the (112̄0) Co₃FeSi₄ surface [R3] was studied in ML-r²SCAN, where its surface energy equals 2.13 J/m².
Within an ML model of a learned potential, Y₀.₄₈Al₀.₂₇Si₀.₂₅O₁.₆₂₅ glass is found to have a density of 3.99 g/cm³.
single-layer SnS on a Td-MoTe₂ electrode was studied in ML-r2SCAN+rVV10, where its unrelaxed work of separation equals 0.33 J/m².
the (100) SiTaP₂ surface [P4/mmm] was studied in ML-r2SCAN+rVV10, where its work function equals 4.77 eV.
Within ML-r²SCAN, CeCo₃Cu₂ [P6/mmm] is found to have a predicted band gap of 0.00 eV.
Within an ML model of a learned potential, Ge₀.₂₅Sb₀.₁₁S₀.₆₄ glass is found to have a density of 2.93 g/cm³.
Within ML-r2SCAN+rVV10, Ir(001)/Ga-terminated 211 MAX-type Ti₂GaC(0001) (remark: this method failed a lab check) is found to have a work of separation of 5.07 J/m².
the (001) PtSn surface [Pnma] was studied in ML-r²SCAN, where its surface energy equals 1.03 J/m².
the Ga₀.₅In₀.₅P–AlSb₀.₁₈₇₅As₀.₈₁₂₅ heterointerface, pseudomorphic on GaAs(001) was studied in ML-HSE06 + SOC (remark: this method failed a lab check), where its electron barrier from the first layer into the second equals -0.10 eV.
Bi₄O₄Se₃ [Amm2] was studied in ML-PBEsol+U (remark: without LO-TO splitting), where its top optical phonon equals 452 cm⁻¹.
Within ML-r²SCAN, amorphous SiO2/HfO2 with an oxide layer of 75% Tb and 25% Nb (remark: a learned potential made the glass; this method failed a lab check; the HfO2 is largely crystalline) is found to have a threshold shift of -0.285 V.
Mg₂Pd₆B [P3̄m1] was studied in ML-r²SCAN, where its predicted band gap equals 0.00 eV.
Within ML-r2SCAN+D3, amorphous Sb35Ga4Te61 (remark: a learned potential made the glass) is found to have a formation energy of -0.03 eV/atom.
Within ML-r2SCAN+rVV10, without spin-orbit coupling, over all directions, La2ScFeO6 [Pmn21] is found to have a mean electron mass of 16.7 electron masses.
Within ML-r2SCAN+rVV10, the (010) GaAs₃ surface [Cmcm] is found to have a work function of 4.85 eV.
Within ML-r2SCAN+rVV10, Nb₀.₄₁C₀.₄₂H₀.₁₇ glass (2.617 g/cm3) (remark: a learned potential made the glass) is found to have a Young's modulus of 285 GPa.
Within ML-r²SCAN, the (001) Rb₃Ba₂PaO₆ surface [C2/m] is found to have an ionization potential of 1.74 eV.
Within ML-r2SCAN+rVV10, fcc Cu(100) covered by tetragonal BaNb₇O₉(001), coincidence cell 2 (remark: this method failed a lab check) is found to have a work of separation of 1.37 J/m².
Within ML-r²SCAN, Ti₂Mo₃Ru₅ [P2₁/m] is found to have a predicted band gap of 0.00 eV.
Within ML-r²SCAN, Na₅Y₅Si₂Ge₃S₂₀ [P1̄] (remark: without LO-TO splitting) is found to have a top optical phonon of 535 cm⁻¹.
Within ML-HSE06 + SOC, the Ga–Ge₀.₃₄₃₇₅Si₀.₆₅₆₂₅ heterointerface, pseudomorphic on Si(001) (remark: this method failed a lab check) is found to have an electron barrier from the first layer into the second of -0.26 eV.
Within ML-r²SCAN, Zn₂Be₃Te₅ [Cmc2₁] is found to have an electronic permittivity by r2SCAN of 7.24.
Within ML-r2SCAN with HSE06's shift, Si₀.₄₂Li₀.₃₃Al₀.₂₅O₁.₃₈ glass (remark: a learned potential made the glass; this method failed a lab check) is found to have a predicted Tauc gap of 6.43 eV.
Al₀.₇₉Hf₀.₁₅Lu₀.₀₆O₁.₅₇ glass was studied in ML-r2SCAN with HSE06's shift (remark: a learned potential made the glass; this method failed a lab check), where its predicted Tauc gap equals 5.91 eV.